formula  theory  remark  electron barrier from the first layer into the second [eV]
CaGe0.5Zr0.5O3/NaSbO3 on LaGaO3(001)  an ML model of a dielectric-dependent hybrid with spin–orbit coupling  this method failed a lab check  -3.61
Sr0.5Pb0.5Zr0.75Hf0.25O3/SrSn0.5Hf0.5O3 on SrTiO3(001)  an ML model of a dielectric-dependent hybrid with spin–orbit coupling  this method failed a lab check  1.51
β-Ga0.5Al1.5O3/β-Al1.25In0.5Ga0.25O3 on β-Ga2O3(001)  an ML model of a dielectric-dependent hybrid with spin–orbit coupling  this method failed a lab check  -0.80
Ag0.5K0.5TaO3/NaSbO3 on NaSbO3(001)  an ML model of a dielectric-dependent hybrid with spin–orbit coupling  this method failed a lab check  -0.84
SrZrO3/La0.5Y0.5Al0.75Ga0.25O3 on BiAl0.5Y0.5O3(001)  an ML model of a dielectric-dependent hybrid with spin–orbit coupling  this method failed a lab check  1.17
Ca0.5Sr0.5ZrO3/LaLu0.5In0.5O3 on PrScO3(001)  an ML model of a dielectric-dependent hybrid with spin–orbit coupling  this method failed a lab check  0.88
NaNb0.75Ta0.25O3/LaScO3 on LaScO3(001)  an ML model of a dielectric-dependent hybrid with spin–orbit coupling  this method failed a lab check  2.82
β-AlGa0.5In0.5O3/β-Al1.25In0.5Ga0.25O3 on β-Al0.25Ga1.75O3(001)  an ML model of a dielectric-dependent hybrid with spin–orbit coupling  this method failed a lab check  0.33